Crystal; Space group; Functional; Remark; Highest zone-center phonon [cm-1]
La6Se2S4O3; P43; ML-r²SCAN+U; without LO-TO splitting; 436